# Values estimated by a neural network for possibly hypothetical materials (not simulated directly)

We ran ML-r2SCAN + SOC on C12 O6 Se1 Ti2 Zn9 (space group I-4m2, tetragonal) and found that its conduction spin splitting is 0.0 meV. When Ag2 B2 S6 Ti1 (space group P-31m, trigonal) is calculated with ML-r2SCAN + SOC, the conduction spin splitting is 0.0 meV. We ran ML-r2SCAN + SOC on Al1 Ga1 Hg2 Se4 (space group I-4, tetragonal) and found that its conduction spin splitting is 0.0 meV. When Ag2 Cl6 Se1 (space group Fm-3m, cubic) is calculated with ML-r2SCAN + SOC, the conduction spin splitting is 0.0 meV. We ran ML-r2SCAN + SOC on Ba3 N6 Ti2 Zr1 (space group C2/m, monoclinic) and found that its conduction spin splitting is 0.0 meV. We ran ML-r2SCAN + SOC on Cr1 O3 Sr2 (space group Cmce, orthorhombic) and found that its conduction spin splitting is 0.0 meV. When Ag2 As1 Na4 Sb1 (space group Amm2, orthorhombic) is calculated with ML-r2SCAN + SOC, the conduction spin splitting is 2.8 meV. When Be1 Cu2 Sn1 Te4 (space group I-4, tetragonal) is calculated with ML-r2SCAN + SOC, the conduction spin splitting is 5.2 meV. When Cr2 O4 P1 Ta1 (space group P2_1/c, monoclinic) is calculated with ML-r2SCAN + SOC, the conduction spin splitting is 0.0 meV. When MgLu2HfO6 (space group R3) is calculated with ML-r2SCAN + SOC, the conduction spin splitting is 0.0 meV. We ran ML-r2SCAN + SOC on Ga1 Ge1 K1 O4 (space group P31c, trigonal) and found that its conduction spin splitting is 0.0 meV. We ran ML-r2SCAN + SOC on C8H14Li2O7S2 (space group P2/c, monoclinic) and found that its conduction spin splitting is 0.0 meV.